These calculated values have been blurred a little, so none is exact.

According to approximate hybrid DFT (HSE06), the highest saddle-point energy for solute jumps for the Mg–vacancy pair moving on the Zr sublattice in monoclinic ZrO2 (q=-6) (remark: The guest and the vacancy have formal charges of one sign, so they may repel, and be kept together only by the definition) equals 1.5 eV.
According to approximate r2SCAN+rVV10 with HSE06 band edges, the conduction band step from AgInTe2 to Mg2Si for Fm-3m Mg2Si(110) on I-42d AgInTe2(110) equals 0.19 eV.
In approximate hybrid DFT (HSE06), the site energy w.r.t. the main interface site (substituting for As, 1st GaAs atomic layer) associated with C in place of As or P at the interface of In0.5Ga0.5P on GaAs(001) (1.56×10¹⁴ per cm²) is 0.00 eV.
Evaluating the E_seg,min for the Mo(Se) alloy at 750 K with approximate DFT (r2SCAN) gives -1.70 eV.
Method: approximate PBE0; property: E(-1/0) - E_VBM; structure: a Sr–W defect pair (Sr_Hf–W_Hf) in ordered Hf0.5Zr0.5O2 (No. 7, ordered alloy structure); value: about 3.62 eV.
The approximate DFT (r2SCAN) prediction for the Eb(sol–vac) (attraction positive) of the Co–vacancy pair moving on the Pt sublattice in fcc Pt (remark: In r2SCAN the guest polarises the host, so that the supercell has 24 Bohr magnetons at the lowest form, and 20 at the saddle; The program warned of saddle_point at the lowest form or on the highest hop, so an electronic state may not be the lowest) is 0.0 eV.
The predicted change in band offsets (germanium relative to silicon) for substitutional C on Ge or Si sites at the Ge/Si(001) interface (impurity sheet density 0.84×10¹⁴ cm⁻²), using approximate DFT (r2SCAN), is -0.01 eV.
Approximate DFT (r2SCAN) predicts the monovacancy formation energy for the Zr–vacancy pair moving on the Ti sublattice in hcp Ti to be about 2.3 eV.
Using approximate r2SCAN+rVV10, we find that the work per unit area to separate the interface into two free surfaces for MoB2(01-12) with a TiSe2(0001) overlayer is about 1.58 J m-2.
For the Schottky barrier height for electrons for ZrSi2 on CdZnTe2(110) (remark: this method failed a lab check: a barrier's change between two contacts on one III–V crystal; this method failed a lab check: a barrier's change between two nitrides or other such compounds on Si or Ge), the approximate r2SCAN with HSE06 band edges value is about 0.7 eV.
At the approximate DFT (r2SCAN) level, the E(impurity at interface) − E(impurity in bulk Ge) for substitutional Be on Ge or Si sites at the Ge/Si(110) interface (impurity sheet density 0.8×10¹⁴ cm⁻²) is about 0.18 eV.
Checked the approximate HSE06+SOC valence band step from Zn0.625Cd0.375S to MgS for MgS/Zn0.625Cd0.375S on ZnSe(001) and got about -0.95 eV.
Here the segregation energy from bulk GaN for interstitial F at the AlN/GaN(0001) interface (impurity sheet density 2.85×10¹⁴ cm⁻²) is given by approximate hybrid DFT (HSE06) as -0.53 eV.
With the approximate DFT (r2SCAN) functional, the activation energy of diffusion for the W–vacancy pair moving on the Cu sublattice in fcc Cu works out to about 2.02 eV.
Density functional theory with approximate DFT (r2SCAN) puts the E(-4/-3) - E_VBM for a Mg–vacancy defect pair (Mg_Ga–V_Ga) in zinc-blende GaP (No. 216) (remark: Mg_Ga–v_Ga can rearrange into a lower defect) at 1.0 eV.
The table lists the approximate DFT (r2SCAN) segregation energy from bulk In0.5Ga0.5P for Cd replacing Al, Ga or In at the interface of In0.5Al0.5P grown on (001) In0.5Ga0.5P (impurity sheet density 0.78×10¹⁴ cm⁻²) as about 0.1 eV.
